ZrGa on ZnO(10-10) / ML-DFT (r2SCAN) / interfacial energy: -1.49 J/m2
Ti₅Ge₃–β-Ga₂O₃(001) interface / ML-DFT (r2SCAN) / interfacial energy: -1.61 J/m2
MgY–ZnO(0001̄) interface / ML-DFT (r2SCAN) / interfacial energy: -7.10 J/m2
Pd₃B–AlGaN₂(101̄0) interface / ML-DFT (r2SCAN) / interfacial energy: 1.59 J/m2
MgEr–Si(100) interface / ML-DFT (r2SCAN) / interfacial energy: -0.64 J/m2
PdAs2 on Ge(001) / ML-DFT (r2SCAN) / interfacial energy: 0.82 J/m2
Cr₃Si–ZnSe(001) interface / ML-DFT (r2SCAN) / interfacial energy: 2.09 J/m2
Hf₂Ni–Ge(110) interface / ML-DFT (r2SCAN) / interfacial energy: -0.02 J/m2
NiGa on 3C-SiC(110) / ML-DFT (r2SCAN) / interfacial energy: 2.01 J/m2
ScCo–4H-SiC(0001) interface / ML-DFT (r2SCAN) / interfacial energy: 1.52 J/m2
TiZn₂–CdZnTe₂(001) interface / ML-DFT (r2SCAN) / interfacial energy: 0.72 J/m2
YSi–CdSe(0001̄) interface / ML-DFT (r2SCAN) / interfacial energy: -1.38 J/m2